# Neural-network predictions for known or invented materials (not first-principles results)

When tetragonal Cr₃Mn₂N in P4₁, no. 76 is calculated with ML-r2SCAN meta-GGA, the E_f is -0.20 eV/atom. We ran ML-r2SCAN+U on rhombohedral B₃InNi₃O₉ in R3̄, no. 148 and found that its E_f is -2.04 eV/atom. We ran ML-r2SCAN meta-GGA on tetragonal Au₅Ba₅Ga₄Sn in I4/mcm, no. 140 and found that its E_f is -0.72 eV/atom. We ran ML-r2SCAN+rVV10 on monoclinic AgBiH₆Li₂ in C2, no. 5 and found that its E_f is -0.13 eV/atom.